Surrogate-model predictions

Crystal	Method	Remark	Work of separation W_sep [J/m2]
film of tetragonal NbRu(101) on trigonal Ag2BaS2(0001)	ML-r2SCAN+rVV10	this method failed a lab check: work of separation	1.76
film of cubic AcH2(111) on hexagonal Re(0001)	ML-r2SCAN+rVV10	-	2.69
film of hexagonal HfB2(10-11) on orthorhombic HfSi(110)	ML-r2SCAN+rVV10	-	2.94
film of rhombohedral BaTiO3(11-20) on monoclinic Cu2SiSe3(010)	ML-r2SCAN+rVV10	-	1.46
Fm-3m Li3Sb(100) on F-43m ScPdSb(110)	ML-r2SCAN+rVV10	-	1.21
film of FeB-type TiB(001) on monoclinic LuNbO4(110)	ML-r2SCAN+rVV10	this method failed a lab check: work of separation	2.58
Fm-3m Co(100) on Pnma NiGe(011)	ML-r2SCAN+rVV10	-	3
Rh(111) on YPO4(100) (zircon structure)	ML-r2SCAN+rVV10	this method failed a lab check: a work of adhesion's change between two substrates	0.9